Estimates for ideal, clean interfaces

Task: estimate the ML-predicted r²SCAN+rVV10 result for a LaPd3(100)/InGaAs2(001) [zincblende (100)] junction (remark: this method failed a lab check: work of separation).
Answer: work of interfacial separation 2 J/m2

Task: estimate the ML-predicted r²SCAN+rVV10 result for a Pt3Si(10-1)/Y2C3(110) junction.
Answer: work of interfacial separation 3.17 J/m2

Task: estimate the ML-predicted r²SCAN+rVV10 result for an Ag3Sn(001)/Cd(0001) junction.
Answer: work of interfacial separation 1.2 J/m2

Q: What does ML-predicted r²SCAN+rVV10 give for a ScAl3(110)/Ti3InN(110) junction?
A: The work of interfacial separation is 4.26 J/m2.

Task: estimate the ML-predicted r²SCAN+rVV10 result for P4/mmm TaRu(110) on Pm-3m TmAu(111).
Answer: work of interfacial separation 3.25 J/m2

Task: estimate the ML-predicted r²SCAN+rVV10 result for Cm ScAl3N4(010) [wurtzite (11-20)] on Pbcn Rh2O3(100).
Answer: work of interfacial separation 3.6 J/m2

Q: What does ML-predicted r²SCAN+rVV10 give for P63/mmc Pt2B(0001) on P-1 Mg2V2O7(010) (remark: this method failed a lab check: work of separation)?
A: The work of interfacial separation is 0.91 J/m2.

Task: estimate the ML-predicted r²SCAN+rVV10 result for a MgPd(110)/NaHoS2(10-14) junction (remark: this method failed a lab check: work of separation).
Answer: work of interfacial separation 0.95 J/m2

Task: estimate the ML-predicted r²SCAN+rVV10 result for a Ca3V2O8(201)/Bi2O2Se(112) junction.
Answer: work of interfacial separation 0.56 J/m2

Q: What does ML-predicted r²SCAN+rVV10 give for a film of Ce(111) on N-terminated ε-Fe2N-structured Ta2N(0001) (remark: this method has passed no lab check, and failed one on pairs that react)?
A: The work of separation (WoS) is 3.49 J/m2.

Task: estimate the ML-predicted r²SCAN+rVV10 result for a ScAl3(111)/CaSe(100) junction (remark: this method failed a lab check: work of separation).
Answer: work of interfacial separation 0.63 J/m2

Task: estimate the ML-predicted r²SCAN+rVV10 result for an Ir(100)/Ni3Sn4(100) junction.
Answer: work of interfacial separation 3.86 J/m2

Task: estimate the ML-predicted r²SCAN+rVV10 result for P63/mmc RhTe(10-10) on Fm-3m NaI(110) (remark: this method failed a lab check: work of separation).
Answer: work of interfacial separation 0.22 J/m2

Q: What does ML-predicted r²SCAN+rVV10 give for an InBr(110)/Mg2Ge(110) junction?
A: The work of interfacial separation is 1.06 J/m2.

Q: What does ML-predicted r²SCAN+rVV10 give for Zr(0001) on NbO(110) (niobium monoxide structure) (remark: this method has passed no lab check, and failed one on pairs that react)?
A: The work of separation (WoS) is 3.75 J/m2.

Task: estimate the ML-predicted r²SCAN+rVV10 result for a Nd(0001)/ZrSi2(001) junction.
Answer: work of interfacial separation 2.64 J/m2